Estimated by a model fitted to DFT

crystal	theory	remark	work of separation [J/m²]
rhombohedral CuRhO2 (10-14) with a body-centered cubic Mo (110) overlayer	estimated r²SCAN+rVV10	this method failed a lab check: work of separation	4.13